Estimated by a model fitted to DFT

4H-SiC, 0 state of the As_Si–V_Si complex
functional: surrogate r2SCAN
rate-limiting migration barrier: 4.63 eV

Y2O3 (space group Ia-3), interstitial P diffusion, bixbyite, charge +5
functional: surrogate r2SCAN
migration enthalpy: 2.52 eV

tetragonal ZrO2, diffusing Ar interstitials [0]
functional: surrogate r2SCAN
migration barrier: 1.29 eV

GaSb (space group F-43m), Ta in interstitial configuration with charge +2, zinc-blende
functional: estimated r2SCAN
rate-limiting migration barrier: 1.59 eV

Hf0.5Zr0.5O2 in hafnia's polar orthorhombic form, with Hf and Zr in alternate (001) planes, interstitial Ar atoms, q = 0
functional: surrogate r2SCAN
migration barrier: 1.54 eV

CaF2, -2 state of Cu on the Ca site paired with a Ca vacancy, fluorite-type
functional: estimated r2SCAN
migration barrier: 1.77 eV

Al2O3 (space group C2/m), interstitial Ta atom in the +1 charge state, θ-phase
functional: ML-r2SCAN
long-range migration barrier: 1.07 eV

BeO, C on interstitial sites [0], wurtzite
functional: ML-estimated HSE06
long-range migration barrier: 2.02 eV

zircon, ZrSiO4, Sc interstitial, q = +1
functional: ML-predicted HSE06
rate-limiting migration barrier: 0.29 eV

rutile GeO2, -1 state of mobile interstitial H
functional: ML-estimated r2SCAN
migration enthalpy: 0.66 eV

zinc-blende InP, -4 state of the Cd_In-V_In pair
functional: ML-estimated r2SCAN
energy barrier for diffusion (excluding formation): 1.79 eV

SiO2 (space group P3221), P migration by the vacancy mechanism, α-quartz, on O's site, paired with a vacancy of O, charge +3
functional: ML-predicted r2SCAN
migration barrier: 3.48 eV

bixbyite In2O3, Ga substituting In and migrating via a In vacancy in the -3 charge state
functional: surrogate r2SCAN
migration barrier: 2.09 eV

Pt (space group Fm-3m), Ba(Pt) diffusing via V(Pt), fcc
functional: estimated r2SCAN
diffusion barrier: 1.83 eV

ZnTe (space group F-43m), B_Zn + V_Zn complex, q = -1, zinc-blende
functional: surrogate r2SCAN
kinetic barrier to long-range diffusion: 1.82 eV

LiTaO3 (space group R3c), Au migration by the interstitial mechanism, rhombohedral, charge +1
functional: ML-estimated r2SCAN
kinetic barrier to long-range diffusion: 1.21 eV